Output of a DFT surrogate for materials that may not exist

[ML-DFT (r2SCAN)] hexagonal Zr2V3Ni (space group P63/mmc, no. 194): bulk elastic modulus = 141 GPa
[ML-DFT (r2SCAN)] tetragonal GaCuAg5Pt (space group P4/mmm, no. 123): predicted energy gap = 0.0 eV
[ML-r²SCAN+rVV10 with HSE06 band edges] monolayer ZrNCl on ZrSiS (remark: this method failed a lab check): electron barrier height = 0.3 eV
[ML-r²SCAN with HSE06's shift] amorphous Si79Hf21 oxynitride with 26% N (remark: a learned potential made the glass; this method failed a lab check): predicted Tauc-plot optical bandgap = 4.7 eV
[ML-r²SCAN+rVV10 with HSE06 band edges] LaYO3 (100) [Pnma] on top of LaGaO3 (001) [Pnma], fit 4: valence-band offset (LaYO3 minus LaGaO3) = 0.0 eV
[ML-r²SCAN with HSE06's shift] Ge16Se73Te11 glass (remark: a learned potential made the glass; this method failed a lab check): predicted Tauc-plot optical bandgap = 1.4 eV
[ML-DFT (r2SCAN)] cubic Sc3HfH8 (space group Pm-3m, no. 221): room-temperature resistivity = 20 μΩ cm
[ML-r²SCAN+rVV10 with HSE06 band edges] rhombohedral Co2AlRh3S8 (space group R-3m, no. 166), H_i defect, in the growth that favours it most (remark: further charges may be stable): defect formation energy with EF halfway between the VBM and CBM = 1.5 eV
[ML-DFT (r2SCAN)] monoclinic Ni2Ag2Al (space group P2/m, no. 10): bulk elastic modulus = 138 GPa
[ML-RPBE] InRu (space group Pm-3m), (110) surface: ΔE_H (RPBE) = -0.5 eV
[ML-RPBE] tetragonal BaMgSn (space group P4/nmm, no. 129), (1 1 1)-oriented surface: ΔE_H (RPBE) = 0.0 eV
[ML-hybrid DFT (HSE06)] orthorhombic Na2Ga(SO4)F3 (space group Pbcn, no. 60): high-frequency dielectric constant = 2.2
[ML-HSE06+SOC] interface of Ge0.03125Si0.96875 with Zn0.625Hg0.375S grown on Ge0.9Sn0.1(001) (remark: this method failed a lab check): valence-band offset (Si0.96875Ge0.03125 minus Hg0.375Zn0.625S) = 0.8 eV
[ML-DFT (r2SCAN)] NbIn2 (space group Fddd), (111) surface: WF = 4.1 eV
[ML-DFT (r2SCAN)] Ba2NiPtSi6 (space group R-3m): E_f = -0.5 eV per atom
[ML-r²SCAN+rVV10] CaCdGe2As4 (space group I-4), neutral As vacancy, As-rich: formation enthalpy = 1.6 eV
[ML-hybrid DFT (HSE06)] trigonal aluminium antimonate (AlSbO4) (space group P3121, no. 152), (01-12)-oriented surface, from the bulk band edges: ionization energy = 9.0 eV
[ML-r²SCAN+U] rhombohedral NiAl6TiO12 (space group R-3, no. 148): modulus of elasticity in shear = 138 GPa
[ML-hybrid DFT (HSE06)] tetragonal Ca4GeP4 (space group P42/nmc, no. 137), La_Ca defect (remark: further charges may be stable): (0/+1) level relative to the valence band maximum = 0.8 eV
[ML-r²SCAN+rVV10] Pt (001) coating on Ti2N (110) (anti-rutile structure) (remark: this method failed a lab check): work of separation = 5.0 J m-2
[ML-r²SCAN+rVV10] Ta (110) [Im-3m] deposited on MoN (11-20) [P63mc] (remark: this method failed a lab check): work of separation = 5.1 J m-2
[ML-r²SCAN+rVV10] amorphous Sb46W25Ga23Zr6 oxide (remark: a learned potential made the glass): formation energy per atom = -1.9 eV per atom
[ML-hybrid DFT (HSE06)] tetragonal HfInSbO6 (space group P42nm, no. 102), (1 1 0)-oriented surface, from the bulk band edges: ionization energy = 8.8 eV
[ML-DFT (r2SCAN)] orthorhombic Au2Al (space group Pnma, no. 62), Al/Au site exchange, charge: 0: formation energy of a pair of neighbouring anti-site defects = 1.0 eV